Estimates, from a fitted model

# ML-estimated highest zone-centre phonon frequency [cm^-1]
orthorhombic RhNiO4 (Cmcm) = 708
Ti2AgN3 = 711
BiBa2ClO6 = 900
Nb1.99Ta0.01O0.985 = 508
SnAlBaH = 1150
C3S3.68Te0.32 = 1508
FeCoHAsO5 = 1773
Fe5K3O4 = 606
LuSi3 = 386
InIO = 573
Sr2Fe0.68Ni0.32TeO6 = 758
NiAl6Y2B10O28 = 1384
Sr2VO7As = 977
Cu3Tl2Sm6TeO15 = 684
Fe5EuO12 = 757
AgNiS3 = 406